Estimated by a model fitted to DFT

Crystal & Method & Remark & Work of separation [J/m²] \\
\hline
Ba2PCl (10-14) (R-3m)/Pb3O4 (110) (Pbam) & surrogate r2SCAN+rVV10 & - & 0.85 \\
NiSb (0001) (P63/mmc)/Rb2PtCl6 (111) (Fm-3m) & surrogate r2SCAN+rVV10 & this method failed a lab check: work of separation & 1.41 \\
HfMo2 (100) (Fd-3m)/AgCl (100) (Fm-3m) & surrogate r2SCAN+rVV10 & this method failed a lab check: work of separation & 2.92 \\
Pd4Se (001) (P-421c)/PdCu3 (110) (Pm-3m) & surrogate r2SCAN+rVV10 & - & 3.51 \\